Surrogate-model predictions

anatase titanium(IV) oxide, molybdenum-sodium pair (Mo$_\text{Ti}$–Na$_\text{i}$) / surrogate DFT-HSE06 / pair binding energy (energy released on pairing) for (Mo$_\text{Ti}$–Na$_\text{i}$)$^{••}$ formed from Mo$_\text{Ti}^{•}$ + Na$_\text{i}^{•}$: -0.1 eV
beta-Si3N4 in P63/m, S on N's site next to a vacancy of Si / ML-predicted DFT-HSE06 (remark: shallow levels aren't counted) / trap depth E$_{c}$ − E$_{t}$ (2-/3-): 2.81 eV
hafnium zirconate in No. 7, nitrogen-sodium pair (N$_\text{O}$–Na$_\text{Hf}$), chemically ordered alloy / estimated DFT-HSE06 / pair binding energy (energy released on pairing) for neutral defects: 3.82 eV
hafnium(IV) oxide in No. 29, tellurium diffusing interstitially, polar orthorhombic, charge state 0 / estimated DFT-r2SCAN / migration barrier: 1.06 eV
baddeleyite (zirconium(IV) oxide), calcium-chromium pair (Ca$_\text{Zr}$–Cr$_\text{i}$) / ML-estimated DFT-HSE06 (remark: shallow levels aren't counted) / trap level E$_{t}$ − E$_{v}$ (-/2-): 4.42 eV
alpha-Al2O3 in R-3c, Li on Al's site next to N on O's site / ML-DFT-HSE06 / pair binding energy (energy released on pairing) for neutral defects: 2.42 eV
lithium metatantalate in No. 161, silicon diffusing interstitially, rhombohedral, charge state -2 / surrogate DFT-r2SCAN / migration barrier: 1.05 eV
GaAs in F-43m, F migration by the interstitial mechanism, zinc-blende, charge +1 / ML-predicted DFT-HSE06 / migration barrier: 1.72 eV
wurtzite AlN in P63mc, interstitial Fe next to interstitial H / surrogate DFT-HSE06 (remark: shallow levels aren't counted) / trap level E$_{t}$ − E$_{v}$ (3+/2+): 0.56 eV
4H-carborundum, calcium-gallium pair (Ca$_\text{C}$–Ga$_\text{C}$) / ML-estimated DFT-HSE06 / pair binding energy (energy released on pairing) for Fermi energy at the valence band edge: 0.68 eV
alpha-quartz GeO2 in P3121, F on O's site next to Mg on Ge's site / ML-DFT-HSE06 / pair binding energy (energy released on pairing) for (F$_\text{O}$–Mg$_\text{Ge}$)$^{••}$ formed from F$_\text{O}^{•}$ + Mg$_\text{Ge}^{•}$: 1.11 eV
zinc-blende ZnS in F-43m, Al on Zn's site next to Nb on Zn's site / surrogate DFT-HSE06 / pair binding energy (energy released on pairing) for Fermi energy at the conduction band edge: 0.52 eV
elemental silicon, cobalt-hydrogen pair (Co$_\text{i}$–H$_\text{i}$) / estimated DFT-HSE06 / pair binding energy (energy released on pairing) for neutral defects: 1.71 eV
gallium mononitride, gallium-lithium pair (Ga$_\text{N}$–Li$_\text{i}$) / ML-DFT-HSE06 / pair binding energy (energy released on pairing) for (Ga$_\text{N}$–Li$_\text{i}$)′ formed from Ga$_\text{N}$′′ + Li$_\text{i}^{•}$: 1.4 eV
diamond-cubic Ge in Fd-3m, Cl on Ge's site next to In on Ge's site / ML-predicted DFT-HSE06 (remark: shallow levels aren't counted) / trap level E$_{t}$ − E$_{v}$ (2+/+): 0.33 eV
2H-tungsten(IV) selenide, indium-tellurium pair (In$_\text{W}$–Te$_\text{Se}$) / surrogate DFT-HSE06 (remark: shallow levels aren't counted) / trap level E$_{t}$ − E$_{v}$ (-/2-): 0.59 eV
2H-MoS2 in P63/mmc, Hf on Mo's site next to Si on S's site / estimated DFT-HSE06 (remark: shallow levels aren't counted) / trap level E$_{t}$ − E$_{v}$ (-/2-): 0.89 eV
cubic yttrium sesquioxide in No. 206, arsenic-vacancy pair (As$_\text{O}$–V$_\text{O}$) / surrogate DFT-HSE06 / pair binding energy (energy released on pairing) for (As$_\text{O}$–V$_\text{O}$)$^{•••••}$ formed from As$_\text{O}^{•••}$ + V$_\text{O}^{••}$: -0.71 eV
bixbyite diindium trioxide in No. 206, hafnium-phosphorus pair (Hf$_\text{In}$–P$_\text{O}$) / ML-predicted DFT-HSE06 / pair binding energy (energy released on pairing) for (Hf$_\text{In}$–P$_\text{O}$)$^{••••}$ formed from Hf$_\text{In}^{•}$ + P$_\text{O}^{•••}$: -1.17 eV
α-quartz SiO2 in P3221, vacancy of Si next to interstitial H / ML-DFT-HSE06 (remark: shallow levels aren't counted) / acceptor ionization energy (0/-): 3.12 eV
zinc monoxide, silver-antimony pair (Ag$_\text{Zn}$–Sb$_\text{Zn}$) / surrogate DFT-HSE06 / pair binding energy (energy released on pairing) for Fermi energy at mid-gap: 1.48 eV
zinc-blende SiGe in F-43m, Ca on Ge's site next to Ga on Si's site, an ordered alloy / estimated DFT-HSE06 / pair binding energy (energy released on pairing) for (Ca$_\text{Ge}$–Ga$_\text{Si}$)′′ formed from Ca$_\text{Ge}$′ + Ga$_\text{Si}$′: -0.18 eV
red copper oxide in No. 224, manganese diffusing interstitially, cuprite, charge state +2 / estimated DFT-r2SCAN / migration barrier: 0.44 eV
boron nitride in No. 216, chromium diffusing interstitially, zinc-blende, charge state 0 / estimated DFT-r2SCAN / migration barrier: 1.89 eV